Predictions of a model fitted to DFT for known or invented materials:

TeOF3 in #19 was studied in ML-r2SCAN+U and HSE06, where its static dielectric constant equals 9.7. Si0.09375Ge0.90625/Zn0.25Cd0.625Mg0.125S on Ge(110) was studied in ML-HSE06 + spin-orbit coupling (remark: this method failed a lab check), where its hole barrier from the first layer into the second equals 2.11 eV. Te on Sb's site in LuPdSb in F-43m (in the growth that favours it most) was studied in ML-r2SCAN with HSE06 band edges (remark: further charges may be stable), where its formation energy with Fermi level in mid gap equals 0.73 eV. Within ML-r2SCAN with hybrid band edges, the interface between a-Ge0.6Al0.4O1.1N0.47 and InGaAs2 (remark: a learned potential made the glass; this method failed a lab check) is found to have an electron barrier of 1.83 eV. Ac on Ca's site in Ba2CaTeO6 in Fm-3m was studied in ML-r2SCAN with HSE06 band edges (remark: further charges may be stable), where its transition level above valence band (+1/0) equals 4.63 eV. a-Zr0.57Ti0.3Mg0.13 was studied in ML-r2SCAN (remark: a learned potential made the glass; the modulus is about 15% above a fully relaxed glass's), where its Young's modulus equals 66 GPa. Within ML-r2SCAN, GaV3O7 in #12 (remark: without LO-TO splitting) is found to have a highest zone-center phonon frequency of 798 cm⁻¹. Within ML-r2SCAN, a dilute Mg solute in Nb in Im-3m is found to have a heat of solution from its element of 0.73 eV.